Estimated by a model fitted to DFT

I41/amd WB(001) on R-3m MoB2(10-14) by ML-estimated r2SCAN+rVV10 -> work of separation 3.62 J/m²
ScGe(010) with a TiRu(110) overlayer by ML-estimated r2SCAN+rVV10 -> work of separation 2.89 J/m²
Cmmm Ta5B6(010) on Im-3m Ta(110) by ML-estimated r2SCAN+rVV10 -> work of separation 6.3 J/m²
Im-3m Cr(100) on P-3m1 Tm2O2S(01-11) by ML-estimated r2SCAN+rVV10 (remark: this method failed a lab check: work of separation) -> work of separation 1.94 J/m²
Hf3Ge(100) with a TiSb2(101) overlayer by ML-estimated r2SCAN+rVV10 -> work of separation 2.9 J/m²
ThRh3(110) with an Ir(111) overlayer by ML-estimated r2SCAN+rVV10 -> work of separation 4.41 J/m²
Gd2O3(110) with a LuRh2(110) overlayer by ML-estimated r2SCAN+rVV10 (remark: this method failed a lab check: work of separation) -> work of separation 2.07 J/m²
TlBr(110) with an YSe(100) overlayer by ML-estimated r2SCAN+rVV10 (remark: this method failed a lab check: work of separation) -> work of separation 0.54 J/m²
YI3(0001) with a cubic C(111) overlayer by ML-estimated r2SCAN+rVV10 -> work of separation 0.26 J/m²
NbPd3(112) with a monoclinic MoO2(010) overlayer by ML-estimated r2SCAN+rVV10 -> work of separation 2.07 J/m²
PtCoO2(0001) with a Ni(111) overlayer by ML-estimated r2SCAN+rVV10 -> work of separation 5.63 J/m²
K(110) coating on ThO2(110) by ML-estimated r2SCAN+rVV10 (remark: this method failed a lab check: a work of adhesion's change between two substrates) -> work of separation 0.55 J/m²
Sm2O2Te(101) with a BiSe2(10-1) overlayer by ML-estimated r2SCAN+rVV10 -> work of separation 0.99 J/m²
SrMg(100) with a Hf2Ge(211) overlayer by ML-estimated r2SCAN+rVV10 -> work of separation 2.1 J/m²
InGaSb2(100) [zincblende (110)] with an InSbS3(001) overlayer by ML-estimated r2SCAN+rVV10 -> work of separation 0.28 J/m²
Nb3Sn(110) with a ScPt(110) overlayer by ML-estimated r2SCAN+rVV10 -> work of separation 3.37 J/m²